Properties predicted by machine learning for materials that may not exist (not calculations)

formula; symmetry; case; theory; remark; result
ordered Cs0.25Rb0.75Br; Cmmm; -; ML-r2SCAN+rVV10; -; m*h,∥c 2.57 mₑ
a-Zr0.71Ta0.16Co0.13; -; -; ML-DFT-r2SCAN; a learned potential made the glass; mean bond distance 3.095 Å
Li3AmP2; P-3m1; -; ML-DFT-r2SCAN; -; lowest plasma frequency ωp 1.31 eV
Y2Pd4Zn3; Fmmm; -; ML-DFT-r2SCAN; -; reflectivity (650 nm) 60.9 %
non-crystalline Ti0.89Hf0.11O2; -; -; ML-r2SCAN with HSE06's shift; "a learned potential made the glass; this method failed a lab check"; index of refraction at 633 nm 2.408
Hg4Te3Pt6Se10; Pmmn; -; ML-r2SCAN+rVV10 shifted to the HSE06 gap; -; nc(589 nm) 4.51
neodymium oxyselenide; P-3m1; -; ML-GW (G0W0 from r2SCAN); 4f levels left out; predicted minimum vertical band gap in the presence of SOC 4.03 eV
ordered Ca0.25Ba0.75Te; I-42m; neutral Te-site vacancy (V_{Te}), Te-rich; ML-r2SCAN+rVV10; -; unrelaxed defect formation energy 4.44 eV
Cs2NpSn2Sb2I3Br12; P312; -; ML-r2SCAN+rVV10; -; VB1–VB2 splitting 0.230 eV
V4Cr3Pt; Pmmm; -; ML-DFT-r2SCAN; -; interband part of Im ε(ω) at a photon energy of 1.25 eV 28.3
TaNbCo4W2; Pmm2; -; ML-DFT-r2SCAN; -; mean atomic volume 13.5 Å³/atom
AgZnGaSe3; I-42d; -; ML-DFT-HSE06; -; mass density 5.43 g/cm^3